Estimated by a model fitted to DFT

[ML-r²SCAN+rVV10] cubic MgAu (111)/hexagonal Ti2AlC (0001): work of separation per unit area = 3.23 J m⁻²
[ML-r²SCAN+rVV10] rhombohedral ZnPdF6 (01-12)/palmierite-type Sr3V2O8 (0001): work of separation per unit area = 0.68 J m⁻²
[ML-r²SCAN+rVV10] Fddd TiSi2(001) on Pm-3m MgAg(100): work of separation per unit area = 1.98 J m⁻²
[ML-r²SCAN+rVV10] face-centered cubic Pb (111)/orthorhombic MoGe2 (001): work of separation per unit area = 2.08 J m⁻²
[ML-r²SCAN+rVV10] cubic ZrC (100)/cubic HfRu (100): work of separation per unit area = 5.02 J m⁻²
[ML-r²SCAN+rVV10] cubic YZn (100)/orthorhombic SrSnO3 (010) (remark: this method failed a lab check: work of separation): work of separation per unit area = 4.65 J m⁻²
[ML-r²SCAN+rVV10] C49 ZrSi2 (021)/hexagonal Hf (0001): work of separation per unit area = 3.81 J m⁻²
[ML-r²SCAN+rVV10] trigonal TiTe2 (0001)/cubic TiW (100) [bcc (100)]: work of separation per unit area = 2 J m⁻²
[ML-r²SCAN+rVV10] Ia-3 La2O3(110) on Pnma SrSnO3(001): work of separation per unit area = 1.78 J m⁻²
[ML-r²SCAN+rVV10] cubic CeO2 (111)/trigonal MgBr2 (0001): work of separation per unit area = 0.32 J m⁻²
[ML-r²SCAN+rVV10] FeB-type ZrGe (001)/antifluorite Na2O (110) (remark: this method failed a lab check: work of separation): work of separation per unit area = 1.76 J m⁻²
[ML-r²SCAN+rVV10] cubic FeRh (110)/wurtzite CuI (11-20) (remark: this method failed a lab check: work of separation): work of separation per unit area = 1.22 J m⁻²
[ML-r²SCAN+rVV10] cubic MgAg (110)/bct In (101): work of separation per unit area = 1.44 J m⁻²
[ML-r²SCAN+rVV10] Pnma AlO2H(100) on P4/nmm NdOCl(001): work of separation per unit area = 0.32 J m⁻²
[ML-r²SCAN+rVV10] D8m W5Si3 (110)/A15 W (110): work of separation per unit area = 5.57 J m⁻²
[ML-r²SCAN+rVV10] cubic CaTe (100)/hexagonal BeO (11-20): work of separation per unit area = 0.39 J m⁻²
[ML-r²SCAN+rVV10] CaF2-type NiSi2 (110)/monoclinic Ta6S (10-1): work of separation per unit area = 3.13 J m⁻²
[ML-r²SCAN+rVV10] cubic AlAs (100)/cubic PbS (100): work of separation per unit area = 1.06 J m⁻²
[ML-r²SCAN+rVV10] In (101) bonded to rutile-structured IrO2 (110) (remark: this method has passed no lab check, and failed one on pairs that react): interface separation energy = 2.3 J m⁻²
[ML-r²SCAN+rVV10] monoclinic CuAl (001)/orthorhombic ScSi (010): work of separation per unit area = 2.65 J m⁻²
[ML-r²SCAN+rVV10] tetragonal MoB (001)/body-centered cubic V (110): work of separation per unit area = 5.83 J m⁻²
[ML-r²SCAN+rVV10] hexagonal Zr (10-11)/cubic ZrC (100): work of separation per unit area = 3.05 J m⁻²
[ML-r²SCAN+rVV10] cubic HfRu (110)/hexagonal TaB2 (10-11): work of separation per unit area = 3.65 J m⁻²
[ML-r²SCAN+rVV10] cubic HfB12 (110)/chalcopyrite-type ZnSnSb2 (110) (remark: this method failed a lab check: work of separation): work of separation per unit area = 1.87 J m⁻²